Estimates, from a fitted model

Each compound, then its ML-estimated φ [eV]
Ga4Se3: 4.58
CaFe2Sb2: 3.27
Sr0.8Ba0.2MgSi2S6: 4.95
YbO0.6B5.4: 3.81
rhombohedral Cr0.1Sb0.9Te2Tl (R-3m): 4.63
Ag3H2I5: 4.85
SrCa(TiN2)2: 3.35
Ge0.94Pd0.06: 4.60